Neural-network predictions for real and hypothetical materials (not simulated directly)

ML-HSE06 run on amorphous Si38Se62 (remark: a learned potential made the glass) finished: estimated E_gap (excl. tail states) = 2.91 eV
ML-r2SCAN+rVV10 with HSE06 band edges run on C2/c ZnSiO3 (110)/I4/mmm Rb2CaH4 (001) heterointerface, fit 2 finished: E_v(ZnSiO3) - E_v(Rb2CaH4) = -2.27 eV
ML-r2SCAN+rVV10 run on Fm-3m TaN (100)/P4/mbm RbAlF4 (100) interface, fit 2 (remark: this method failed a lab check) finished: work of separation per unit area = 0.54 J m⁻²
ML-r2SCAN run on Sc8Ga2Al in Immm finished: estimated band-gap energy = 0.00 eV